Machine-learning estimates, not calculations

Within ML-estimated DFT-HSE06, Fe on Al's site next to Nb on Al's site in alpha-Al2O3 (R-3c) (remark: shallow levels aren't counted) is found to have a donor level (1+/0) below Ec of 4.01 eV.